compound  symmetry  case  theory  remark  result
Ba2PrSbO6  P21/c  -  ML-HSE06  4f levels left out  predicted Eg 5.65 eV
ThPt2  I4/mmm  -  ML-PBEsol+SOC  -  intrinsic resistivity at 300 K 11.4 uOhm cm
Cu₃VS₄(110) [P4̄3m]/CuGaS₂(110) [I4̄2d] heterojunction, fit 2  -  -  ML-r²SCAN+rVV10 with HSE06 band edges  -  valence band offset Ev(film) − Ev(substrate) 0.27 eV
amorphous Hf0.9Lu0.1O1.67N0.19 on GaN  -  -  ML-r²SCAN with hybrid band edges  a learned potential made the glass; this method failed a lab check  conduction-band offset ΔEc (insulator relative to the semiconductor) 1.58 eV
NbRh₃/InP(001) interface  -  -  ML-r²SCAN with HSE06 band edges  this method failed a lab check  electron barrier height 0.43 eV
La₆WN₈(100) surface  Fm3̄m, #225  -  ML-r²SCAN+rVV10  -  ionisation energy 2.99 eV
LiU₃O₈  Amm2, #38  -  ML-r²SCAN+U  -  hole effective mass 27.1 m_0
Ni₂Si/N-terminated diamond(001) interface  -  -  ML-r²SCAN with HSE06 band edges  this method failed a lab check  electron barrier height 3.19 eV
Ca₂Sc₅Si₃  P4mm, #99  -  ML-r2SCAN  -  heat of formation -0.52 eV atom⁻¹
SrAg₂Al₂  P4/nmm, #129  -  ML-r2SCAN  -  plasma frequency 5.34 eV
Ir₃Si  Pm3̄n, #223  -  ML-r2SCAN  without LO-TO splitting  highest Γ-point phonon frequency 303 cm-1
SrZr₂BeZnO₇  P2₁/c, #14  -  ML-r2SCAN  -  isotope-pure κph at room temperature, averaged over directions (BTE, r2SCAN) 2.71 W/(m·K)
amorphous Mg₀.₈₃Hf₀.₁₇O₀.₄₉₁N₀.₄₅₃  -  -  ML-r2SCAN  a learned potential made the glass  static dielectric constant ε0 13.4
V₂Ga₅/AlGaAs₂(110) interface  -  -  ML-r2SCAN  -  γ_int 1.14 J/m^2
Ba3Mn2O8  R-3m  (0001) surface  ML-r2SCAN  -  surface energy σ 0.54 J/m^2
CdIn  I41/a  (100) surface  ML-r2SCAN  -  surface energy σ 0.40 J/m^2
Sn₇Hg₃Pb₁₄(101) surface  C2, #5  -  ML-r2SCAN  -  vacuum work function 3.99 eV
AuNbAl₄(611) surface  Pmma, #51  -  ML-r2SCAN  -  surface energy σ 1.46 J/m^2
In₀.₃₁₂₅Al₀.₅₆₂₅Ga₀.₁₂₅N–Al₀.₇₅In₀.₂₅N heterointerface, strained to GaN (0001)  -  -  ML-HSE06+SOC  this method failed a lab check  conduction band offset Ec(second layer) − Ec(first layer) 0.39 eV
AuSn(101̄0) [P6₃/mmc] on top of CaSO₄(001) [Cmcm]  -  -  ML-r²SCAN+rVV10 with HSE06 band edges  this method failed a lab check  electron barrier height 3.96 eV
LaAg4Al8  I4/mmm  -  ML-r2SCAN  -  plasma frequency 4.44 eV
film of largely disordered SrTa on a-HfO₂  -  -  ML-r2SCAN  a learned potential made the glass; this method failed a lab check  Φm,eff 3.29 eV
Ti₃InBiP₃Ir₄(100) surface  I4/mmm, #139  -  ML-RPBE  -  Ead of C using RPBE 2.51 eV
Mg₄Se₃S(010) surface  Pmm2, #25  -  an ML model of the study of adsorption in HSE06+D4 (starting from r²SCAN's structures)  -  H adsorption energy (HSE06+D4) 1.77 eV
Zr₄O₃(011̄2) surface  R3̄m, #166  -  an ML model of the study of adsorption in HSE06+D4 (starting from r²SCAN's structures)  -  N adsorption energy (HSE06+D4) -3.10 eV
TaGaAg₁₂Te₂Se₈  P1, #1  -  ML-r2SCAN  -  hole effective mass 1.16 m_0
LaS/InGaP₂(110) interface  -  -  ML-r²SCAN with HSE06 band edges  this method failed a lab check  electron barrier height 0.87 eV
Mg₂InBi₆  I4₁22, #98  -  ML-r²SCAN+rVV10  -  bulk modulus K 38.7 GPa
Sr₂GaS₃  C2/m, #12  -  ML-r2SCAN  -  isotope-pure κph at room temperature, averaged over directions (BTE, r2SCAN) 2.15 W/(m·K)
C₁₆H₁₂O₅  P1̄, #2  -  ML-r²SCAN+rVV10  -  hole effective mass 7.6 m_0
CaMg₂In₉(100) surface  P4/mmm, #123  -  ML-r2SCAN  -  vacuum work function 3.89 eV
1L WSSe (S side down) contacted by Rh(111)  -  -  ML-r²SCAN+rVV10  -  work of separation without relaxation 1.43 J/m^2